Estimated by a model fitted to DFT

crystal	symmetry	case	theory	remark	result
GaN	-	C_i-La_Ga	ML-predicted hybrid DFT (HSE06)	shallow levels aren't counted	double donor level (2+/+) above Ev 1.26 eV
Si	-	N_i-Fe_i	ML-estimated hybrid DFT (HSE06)	shallow levels aren't counted	donor level (+/0) above Ev 0.55 eV
monoclinic HfO2	-	Ni_i-Li_Hf	ML-estimated hybrid DFT (HSE06)	shallow levels aren't counted	double acceptor level (-/2-) above Ev 3.15 eV
monoclinic ordered Hf0.5Zr0.5O2	Pc, monoclinic	Be_i-Cu_Hf, alloy with ordered site occupancy	ML-estimated hybrid DFT (HSE06)	-	binding energy Eb (isolated defects minus complex) for Fermi energy at the conduction band edge 0.39 eV
tetragonal HfSiO4	I4_1/amd, tetragonal	Fe_Hf-F_O	estimated hybrid DFT (HSE06)	-	binding energy Eb (isolated defects minus complex) for F_O⁺ + Fe_Hf⁻ -> (F_O–Fe_Hf)⁰ 0.74 eV
zinc-blende InP	F-43m	Al on In's site next to S on P's site	estimated hybrid DFT (HSE06)	-	binding energy Eb (isolated defects minus complex) for neutral defects -0.06 eV
2H-MoS2	P63/mmc	Na on Mo's site next to a vacancy of S	estimated hybrid DFT (HSE06)	-	binding energy Eb (isolated defects minus complex) for neutral defects 1.68 eV
monoclinic ZrO2	P2_1/c, monoclinic	Sb_Zr-Hf_Zr	estimated hybrid DFT (HSE06)	-	binding energy Eb (isolated defects minus complex) for Fermi energy at mid-gap 0 eV
GaAs	-	Sn diffusing interstitially, 4+ charge state	ML-estimated DFT (r2SCAN)	-	migration barrier 1.86 eV
alpha-Al2O3	R-3c	Li on Al's site next to interstitial H	surrogate hybrid DFT (HSE06)	-	binding energy Eb (isolated defects minus complex) for Li_Al⁰ + H_i⁺ -> (Li_Al–H_i)⁺ 1.12 eV
MgO	Fm-3m	Li on Mg's site next to interstitial Ni	estimated hybrid DFT (HSE06)	-	binding energy Eb (isolated defects minus complex) for Li_Mg⁻ + Ni_i⁺ -> (Li_Mg–Ni_i)⁰ 0.91 eV
beta-Si3N4	P63/m	Be on Si's site next to Na on Si's site	estimated hybrid DFT (HSE06)	shallow levels aren't counted	acceptor level (0/-) above Ev 1.16 eV